crystal  space group  theory  remark  estimated onset above band gap [eV]
La3PuO6Cl3  P63/m  ML-r2SCAN shifted to the HSE06 gap  -  0.18
hexagonal ScK3Si2O7  P63/mmc  ML-r2SCAN shifted to the HSE06 gap  -  0.93
monoclinic In3LuS6  P21/m  ML-r2SCAN shifted to the HSE06 gap  -  0.26
triclinic NiZrCl6O18  P-1  ML-r2SCAN shifted to the HSE06 gap  -  0.11
orthorhombic Pd16S7Cl16O  P212121  ML-r2SCAN shifted to the HSE06 gap  -  0.13
tetragonal Rb2TeCl4  I4/mmm  ML-r2SCAN+rVV10 shifted to the HSE06 gap  -  0.69
monoclinic K5H3Br2  C2/m  ML-r2SCAN+rVV10 shifted to the HSE06 gap  -  0.09
monoclinic MgGdB5O10  P21/c  ML-r2SCAN shifted to the HSE06 gap  -  0.05
monoclinic C10H6Cu3N16O4  P21/c  ML-r2SCAN+rVV10 shifted to the HSE06 gap  -  0.09
CICl2F3  Cmce  ML-r2SCAN+rVV10 shifted to the HSE06 gap  -  0.13
monoclinic In9Dy3I4O16  P21  ML-r2SCAN+U shifted to the HSE06 gap  4f levels left out  0.43
orthorhombic NiMg5CuLiO8  Immm  ML-r2SCAN+U shifted to the HSE06 gap  -  0.33